Calculated results with some random noise added

Formula; System; Theory; Diffusion barrier (within the (0 0 1) plane) [eV]
GaN; Co atom at an interstitial site carrying total charge +1, wurtzite, unpaired electrons: 2; approximate r2SCAN; 0.57